A fitted model's guesses for real and hypothetical materials

| compound | symmetry | functional | interband ε2 at 1.25 eV |
|---|---|---|---|
| orthorhombic KMg2Ag3 | Cmc2_1 | ML-r²SCAN | 23.8 |